Calculated results with some random noise added

compound  case  theory  remark  result
hafnon, HfSiO4  complex of substitutional B on the Si sublattice and Ti replacing a Hf atom  approximate HSE06  the host may rearrange around B_Si–Ti_Hf(+1)  position of the +1/0 level above the VBM 0.6 eV
monoclinic ZrO2  Cl on the O site  approximate HSE06  -  +1/0 level, VBM-referenced 5.05 eV